Surrogate-model predictions

* α-quartz SiO2, Li_Si substitutional defect with Ca substituting for Si as its nearest neighbour: ML-HSE06 (remark: shallow levels aren't counted) ε(0/-1) above the valence band maximum 2.37 eV
* monoclinic HfO2, nearest-neighbour configuration of the Ag-on-Hf substitution and In at a site normally held by Hf: surrogate HSE06 binding energy of the complex formed via Ag_Hf(0) + In_Hf(-1) → Ag_Hf–In_Hf(-1) 0.55 eV